crystal, symmetry, case, functional, frequency below which heat is carried (90%) [cm-1]
ScTm3S6, F222, at a temperature of 300 K, ML-r²SCAN, 83